Surrogate-model predictions

At the estimated hybrid DFT (HSE06) level, the Li–Mn complex ($\mathrm{Li_{i}}$–$\mathrm{Mn_{Al}}$) in wurtzite AlN [P6$_3$mc, hexagonal] shows an association energy for $\mathrm{Mn_{Al}}^{2+}$ + $\mathrm{Li_{i}}^{+}$ -> ($\mathrm{Mn_{Al}}$–$\mathrm{Li_{i}}$)$^{3+}$ (positive if bound) of -1.07 eV.

At the ML-predicted hybrid DFT (HSE06) level, $\mathrm{v_{Si}}$-mediated $\mathrm{Bi_{Si}}$ diffusion in diamond-cubic Si [Fd$\bar{3}$m, cubic] (-2 charge state) shows a migration barrier of 1.78 eV.

According to surrogate hybrid DFT (HSE06), the Co–Co complex ($\mathrm{Co_{i}}$–$\mathrm{Co_{i}}$) in 4H-CSi [P6$_3$mc, hexagonal] (remark: shallow levels aren't counted) has a (2+/4+) defect level above the top of the valence band of 0.01 eV.

According to estimated DFT (r2SCAN), migration of the Fe interstitial in corundum Al$_2$O$_3$ [R$\bar{3}$c, rhombohedral] (+1 charge state) has a migration barrier of 2.74 eV.

According to estimated hybrid DFT (HSE06), the Fe–Mn complex ($\mathrm{Fe_{i}}$–$\mathrm{Mn_{Ga}}$) in hexagonal GaN has an association energy for $\mathrm{Mn_{Ga}}^{0}$ + $\mathrm{Fe_{i}}^{+}$ -> ($\mathrm{Mn_{Ga}}$–$\mathrm{Fe_{i}}$)$^{+}$ (positive if bound) of 1.01 eV.

At the estimated hybrid DFT (HSE06) level, Al on Hf's site next to Sr on Hf's site in monoclinic HfO2 [P21/c] shows an association energy for neutral pair from neutral constituents (positive if bound) of 1.73 eV.

According to estimated hybrid DFT (HSE06), Ta on Ga's site next to Zn on Ga's site in β-Ga2O3 [C2/m] (remark: shallow levels aren't counted) has a (0/+) defect level above the top of the valence band of 3.79 eV.

At the ML-hybrid DFT (HSE06) level, the Sn–In complex (SnZr–InZr) in monoclinic O$_2$Zr shows an association energy for $\mathrm{In_{Zr}}^{+}$ + $\mathrm{Sn_{Zr}}^{0}$ -> ($\mathrm{In_{Zr}}$–$\mathrm{Sn_{Zr}}$)$^{+}$ (positive if bound) of 0.19 eV.